{"compound": "PtTh3Ta2 (001) surface", "space_group": "C2/m", "method": "ML-r2SCAN+rVV10", "work function [eV]": 3.12}
{"compound": "glassy 44TiO2–36.9ZrO2–13.7Y2O3–5.4Lu2O3 (mol%)", "method": "ML-r2SCAN with HSE06's shift", "remark": "a learned potential made the glass; this method failed a lab check", "predicted Tauc gap [eV]": 4.41}
{"compound": "ZnCrMo2F11", "space_group": "Cmce", "method": "ML-HSE06", "predicted band gap [eV]": 3.25}
{"compound": "In0.8125Al0.1875P/In0.3125Al0.6875As0.3125P0.6875 on GaAs(001)", "method": "ML-HSE06+SOC", "remark": "this method failed a lab check", "Ec(In0.3125Al0.6875As0.3125P0.6875) - Ec(In0.8125Al0.1875P) [eV]": 0.00}
{"compound": "Ni3Pt2B2", "space_group": "C2/c", "method": "ML-r2SCAN", "ΔEf [eV/atom]": -0.23}
{"compound": "Ga0.9375In0.0625N/Ga0.625In0.375N heterostructure, coherently strained to (0001)-oriented GaN", "method": "ML-HSE06+SOC", "remark": "this method failed a lab check", "Ec(In0.375Ga0.625N) - Ec(In0.0625Ga0.9375N) [eV]": -0.78}
{"compound": "Fe4(SO4)Te (201) surface", "space_group": "P213", "method": "ML-r2SCAN", "surface formation energy [J/m^2]": 0.50}
{"compound": "glassy 42.9SnO2–20.1In2O3–27.3ZrO2–9.7Al2O3 (mol%)", "method": "ML-r2SCAN+rVV10", "remark": "a learned potential made the glass", "modulus of elasticity [GPa]": 125}
{"compound": "crystalline AlCr on amorphous Al2O3", "method": "ML-r2SCAN", "remark": "a learned potential made the glass; this method failed a lab check", "effective work function [eV]": 3.71}
{"compound": "MgSi2Se5", "space_group": "Cmcm", "method": "ML-r2SCAN+rVV10", "ΔEf [eV/atom]": -0.66}
{"compound": "SrMoO4", "space_group": "I41/a", "system": "Nb on Mo's site, in the growth that favours it most", "method": "ML-r2SCAN with HSE06 band edges", "remark": "further charges may be stable", "defect formation enthalpy with the Fermi energy at midgap [eV]": 1.41}
{"compound": "BaPt9Al4", "space_group": "Cmce", "method": "ML-r2SCAN", "rigidity modulus [GPa]": 57}
{"compound": "Ba12V4O19", "space_group": "C2", "method": "ML-r2SCAN", "plasma frequency ωp [eV]": 0.44}
{"compound": "P63/mmc VP(10-10) on Fm-3m MgO(100)", "method": "ML-r2SCAN+rVV10 with HSE06 band edges", "remark": "this method failed a lab check", "n-SBH [eV]": 4.89}
{"compound": "RbGaB4O8", "space_group": "Cc", "system": "interstitial Rb", "method": "ML-HSE06", "remark": "further charges may be stable", "(+1/0) thermodynamic transition level above the valence band edge [eV]": 5.87}
{"compound": "Sr2Pd4In3Ag", "space_group": "P-4m2", "method": "ML-r2SCAN", "ΔEf [eV/atom]": -0.60}